Estimates, from a fitted model

Columns: ML-estimated average volume per atom [Å³]; ML-estimated enthalpy of formation [eV/atom]
AuH4Np4(SBr)2, 18.93 -1.2
Th0.08U0.92N2, 12.59 -1.5
CdKPaO4, 16.16 -2.8
UFe3N2, 11.24 -0.63